Rough figures, taken from calculations and perturbed at random.

In this work, the VBO (SiO2 relative to SrV2O6) for SiO2 (100) (I-42d) deposited on orthorhombic SrV2O6 (001) at the approximate r2SCAN+rVV10 with HSE06 band edges level is about -0.9 eV.
Turning to C2/c Y2GeO5(20-1) on Fm-3m CaF2(110), the approximate r2SCAN+rVV10 with HSE06 band edges VBO (Y2GeO5 relative to CaF2) amounts to 3.2 eV.
As for wurtzite-stannite Cu2HgSiSe4 (110) deposited on t-ZrO2 (101), the VBO (Cu2HgSiSe4 relative to ZrO2) with approximate r2SCAN+rVV10 with HSE06 band edges comes out at 2.81 eV.
[approximate r2SCAN+rVV10 with HSE06 band edges] The VBO (Ge3N4 relative to CuAlTe2) for α-Ge3N4 (10-10) deposited on chalcopyrite CuAlTe2 (110) is -1.48 eV.
Evaluating the VBO (AlGaN2 relative to Ta3N5) for Pmc21 AlGaN2(100) [wurtzite (11-20)] on Cmcm Ta3N5(110) with approximate r2SCAN+rVV10 with HSE06 band edges gives about -0.5 eV.
With the approximate r2SCAN+rVV10 with HSE06 band edges functional, the VBO (C relative to ZnCr2O4) for cubic C (100) deposited on spinel ZnCr2O4 (100) works out to about 0.69 eV.
The value we adopt for the approximate r2SCAN+rVV10 with HSE06 band edges VBO (GaAs relative to CeO2) of cubic GaAs (110) deposited on cubic CeO2 (110) is 2.5 eV.
What does approximate r2SCAN+rVV10 with HSE06 band edges give for the VBO (Sb2S3 relative to ZrCoBi) of Pnma Sb2S3(100) on F-43m ZrCoBi(110)? about -0.4 eV.
According to approximate r2SCAN+rVV10 with HSE06 band edges, the VBO (La2O3 relative to BaTiO3) for trigonal La2O3 (0001) deposited on tetragonal BaTiO3 (100) equals -0.18 eV.
The predicted VBO (CsAu relative to CdS) for cubic CsAu (110) deposited on hexagonal CdS (11-20), using approximate r2SCAN+rVV10 with HSE06 band edges, is about 1.4 eV.
Modelling hexagonal CaAgP (10-10) deposited on cubic GaAs (111)B with approximate r2SCAN+rVV10 with HSE06 band edges, one finds that the VBO (CaAgP relative to GaAs) is about 0.7 eV.
According to approximate r2SCAN+rVV10 with HSE06 band edges, the VBO (GdVO4 relative to Rb2PtS2) for zircon GdVO4 (100) deposited on orthorhombic Rb2PtS2 (011) (remark: 4f levels left out) equals -2.95 eV.
For orthorhombic Li2PdO2 (001) deposited on cubic LaN (100), we find the approximate r2SCAN+rVV10 with HSE06 band edges VBO (Li2PdO2 relative to LaN) to be about -1.80 eV.
In the approximate r2SCAN+rVV10 with HSE06 band edges description of tetragonal Ba2OTe (001) deposited on rhombohedral GeSb2Te4 (0001), the VBO (Ba2OTe relative to GeSb2Te4) is about -0.16 eV.
Checked the approximate r2SCAN+rVV10 with HSE06 band edges VBO (Ac2O3 relative to YCuS2) for trigonal Ac2O3 (01-11) deposited on orthorhombic YCuS2 (101) and got about -0.8 eV.
We report the approximate r2SCAN+rVV10 with HSE06 band edges VBO (La2O3 relative to YF3) for P-3m1 La2O3(0001) on Pnma YF3(101) as about 3.16 eV.
The short answer is that the approximate r2SCAN+rVV10 with HSE06 band edges VBO (CaPtO3 relative to GdAlO3) for Cmcm CaPtO3(110) on Pnma GdAlO3(100) (remark: 4f levels left out) is 1.0 eV.
